Estimates for ideal, clean interfaces

Fm-3m Al(111) on P-3m1 Er2O2Se(0001) by ML-estimated r2SCAN+rVV10 (remark: this method failed a lab check: work of separation) -> work per unit area to separate the interface into two free surfaces 1.19 J/m^2
Pnma NiSi(001) on P63/mmc Ta2AlC(0001) by ML-estimated r2SCAN+rVV10 -> work per unit area to separate the interface into two free surfaces 4.5 J/m^2